Crystal & Space group & Method & Stiffness matrix element C$_{44}$ [GPa] \\
\hline
CaK2PdF6 & Pm & ML-r²SCAN & 22.1 \\